Estimates for ideal, clean interfaces

| Formula | Method | Remark | Work of separation [J/m²] |
|---|---|---|---|
| P42/mnm RuO2(100) on Imma Zn2SnO4(010) [spinel (110)] | ML-predicted r²SCAN+rVV10 | this method failed a lab check: work of separation | 2.61 |
| hexagonal Mo2GaC(10-10) on a cubic YB12(110) substrate | ML-predicted r²SCAN+rVV10 | - | 2.65 |
| K(110)/La-terminated La2SiO5(010) stack | ML-predicted r²SCAN+rVV10 | this method failed a lab check: a work of adhesion's change between two substrates | 0.42 |
| tetragonal MoSi2(101) on an orthorhombic CaSO4(001) substrate | ML-predicted r²SCAN+rVV10 | this method failed a lab check: work of separation | 0.45 |
| Fd-3m LuRh2(111) on P6322 BaAl2O4(0001) | ML-predicted r²SCAN+rVV10 | this method failed a lab check: work of separation | 3.63 |
| rhombohedral UO2F2(0001) on a tetragonal LuVO4(100) substrate | ML-predicted r²SCAN+rVV10 | - | 0.35 |
| P6/mmm YB2(10-10) on R-3m PtCoO2(01-12) | ML-predicted r²SCAN+rVV10 | - | 4.11 |
| hexagonal Nb3Se4(10-10) on a cubic HfRu(110) substrate | ML-predicted r²SCAN+rVV10 | - | 1.98 |
| hexagonal LiPd(0001) on a spinel ZnAl2S4(111) substrate | ML-predicted r²SCAN+rVV10 | this method failed a lab check: work of separation | 1.97 |
| CrB-type TaB(001) on a cubic TiN(100) substrate | ML-predicted r²SCAN+rVV10 | - | 3.16 |
| hexagonal AuSn(10-11) on a rock-salt TbAs(100) substrate | ML-predicted r²SCAN+rVV10 | - | 1.19 |
| B2 ErMg(111) on a tetragonal MgF2(101) substrate | ML-predicted r²SCAN+rVV10 | this method failed a lab check: work of separation | 1.18 |
| orthorhombic GeSe(100) on a rhombohedral KErTe2(10-14) substrate | ML-predicted r²SCAN+rVV10 | - | 0.44 |
| hexagonal Co(0001) on a cubic ZrB12(111) substrate | ML-predicted r²SCAN+rVV10 | - | 5.54 |
| hexagonal LaGa2(0001) on a scheelite CaWO4(001) substrate | ML-predicted r²SCAN+rVV10 | this method failed a lab check: work of separation | 1.4 |
| WC-type ZrTe(10-10) on a cubic BaSnO3(100) substrate | ML-predicted r²SCAN+rVV10 | this method failed a lab check: work of separation | 0.48 |
| tetragonal MoO2(001) on a rhombohedral GaF3(10-14) substrate | ML-predicted r²SCAN+rVV10 | this method failed a lab check: work of separation | 1.56 |
| Ba(110)/ZrO2-terminated BaZrO3(001) stack | ML-predicted r²SCAN+rVV10 | this method failed a lab check: a work of adhesion's change between two substrates | 1.25 |
| R-3c AlF3(01-12) on Cmcm CaSO4(010) | ML-predicted r²SCAN+rVV10 | - | 0.99 |
| L12 ScRh3(111) on a rhombohedral MoS2(0001) substrate | ML-predicted r²SCAN+rVV10 | this method failed a lab check: work of separation | 1.95 |
| γ′-Cu3Al(100) on a bcc Cs(111) substrate | ML-predicted r²SCAN+rVV10 | - | 0.83 |
| orthorhombic BaMgF4(010) on a cubic TiPtGe(110) substrate | ML-predicted r²SCAN+rVV10 | - | 1.2 |
| β′-NbRu(101) on a hexagonal AgCoO2(10-10) substrate | ML-predicted r²SCAN+rVV10 | this method failed a lab check: work of separation | 3.03 |
| La(111)/LiAlO2(100) stack | ML-predicted r²SCAN+rVV10 | this method failed a lab check: a work of adhesion's change between two substrates | 0.52 |
| orthorhombic CaTi2O4(010) on an orthorhombic Ag3Sn(100) substrate | ML-predicted r²SCAN+rVV10 | - | 1.61 |
| α-Po(100) on a rhombohedral Ni3C(01-12) substrate | ML-predicted r²SCAN+rVV10 | - | 2.33 |
| cubic Cs2SnCl6(110) on a rhombohedral LaSb5O12(10-14) substrate | ML-predicted r²SCAN+rVV10 | - | 0.33 |
| hexagonal Co(0001) on a monoclinic NbSe3(001) substrate | ML-predicted r²SCAN+rVV10 | - | 1.84 |
| cubic LiZn(111) on a rhombohedral CdCl2(0001) substrate | ML-predicted r²SCAN+rVV10 | this method failed a lab check: work of separation | 0.41 |
| R-3m B13C2(01-12) on P3121 BaZnO2(0001) | ML-predicted r²SCAN+rVV10 | this method failed a lab check: work of separation | 2.3 |
| Fddd Sc2Se3(001) on Pm-3m RbCaF3(110) | ML-predicted r²SCAN+rVV10 | - | 1.1 |
| spinel Co3O4(110) on a perovskite LaLuO3(100) substrate | ML-predicted r²SCAN+rVV10 | - | 2.59 |